Rough figures, taken from calculations and perturbed at random

monoclinic HfO2, nearest-neighbour pair of one Si atom in place of a host Hf atom and a single Nb atom replacing Hf by approximate HSE06 -> energy of the -2/-3 transition above the valence band top 4.74 eV